{"compound": "TaV2Ir", "space_group": "P4_2/mmc", "method": "ML-r²SCAN", "ħω_p [eV]": 3.8}